{"formula": "bilayer IrAsS3", "xc": "ML-r2SCAN+rVV10", "remark": "this method failed a lab check", "separation energy per unit area [J m-2]": 0.374}